Machine-learning estimates (not first-principles results):

[ML-r²SCAN+rVV10] triclinic C₁₀H₉N₃O₂S₂ (P1̄): effective mass of a hole (m*h) = 6.7 m0
[ML-r²SCAN+rVV10 with HSE06 band edges] vanadium (110) deposited on potassium bromide (001): n-type barrier height = 1.10 eV
[ML-r2SCAN meta-GGA] monoclinic Li₅NbO₅ (C2/c): mean κ_lat at room temperature with no phonon–isotope scattering (r2SCAN phonon BTE) = 3.7 W m-1 K-1
[ML-r2SCAN meta-GGA] non-crystalline Bi₀.₄₆Zr₀.₄₅Ti₀.₀₉O₁.₇₇ (remark: a learned potential made the glass): static relative permittivity εr = 25.5
[ML-HSE06 hybrid DFT] orthorhombic CaB₄S₇ (Pmn2₁), F-for-S substitution (F_S) (remark: further charges may be stable): ε(+/0) − Ev = 2.85 eV
[ML-r²SCAN+rVV10] tetragonal CsHf₆Te₂ (I4/mmm): formation energy per atom = -0.44 eV per atom
[ML-r2SCAN meta-GGA] Na3Li3NbPO8 (P63/m), (11-20) surface, from the bulk band edges: valence band maximum below the vacuum level = 4.64 eV
[ML-r2SCAN meta-GGA] LaCuIn5 (P4/mmm): electron-phonon resistivity at 300 K = 19.4 micro-ohm cm